Estimates, from a fitted model

Columns: ML-estimated lattice parameter a [ångströms]; ML-estimated Debye temperature [K]
Cs₂WO₂.₁₆Cl₃.₈₄ (No. 225): 9.83, 120
Cr0.9Ga0.1Te2 (P-3m1): 4.593, 190
ErZr (No. 221): 3.330, 210
Na0.6Cs0.4BO2 (R-3c): 12.21, 310
HfAlZn₂ (No. 221): 3.875, 370
Zr₆MnSn₂ (No. 189): 7.87, 280
Nd₂V₂S₇ (No. 227): 10.31, 310
BaN (No. 225): 6.105, 190
ScSn₃ (No. 221): 4.464, 200
Sm2Ge9Ru5 (I4/mmm): 8.48, 340
SrPt₂P₂ (No. 139): 4.317, 260
CaAl₂La₂O₇ (No. 155): 4.516, 560
La₄Ti₂.₅₅Sn₀.₄₅O₁₂ (No. 148): 6.280, 460
Zn₀.₈₃Hg₀.₁₇S (No. 186): 3.929, 290
SmSn₄Pr₃O₁₂ (No. 204): 9.37, 370
CsHI₂Cl₁₂ (No. 140): 10.92, 140
Y₅Mg₅Pt₁₂Fe₄Si₆ (No. 123): 6.64, 300
ordered Gd₅Si₁.₅Ge₀.₅ (No. 194): 7.64, 230
PbS₀.₈Se₀.₂ (No. 225): 6.034, 180
La₂Ag₁₇ (No. 166): 8.80, 200
HfFe₅.₉₅Rh₀.₀₅Ge₆ (No. 191): 5.084, 440
Cs₁.₈Ni₀.₂ (No. 229): 8.27, 50
K₂Mn₃P₂CO₁₁ (No. 176): 8.44, 440
Li₀.₈₉Sc₀.₉Zr₀.₁₁O₂ (No. 141): 5.321, 660
K₃CrF₇ (No. 127): 8.02, 290
Cu₂Pd (No. 140): 3.956, 310
Mn3VSi (P213): 6.35, 490
Gd₂₆Os₈Pb₉ (No. 127): 9.72, 180
ordered PSe₀.₅S₀.₅ (No. 194): 8.20, 180
Ca₁.₃La₀.₀₃₀₆Pr₀.₀₀₅₂F₁.₇ (No. 225): 8.75, 410
GdAl4 (P4/mbm): 7.23, 380
Li₂NiSn₃Se₈ (No. 227): 10.90, 210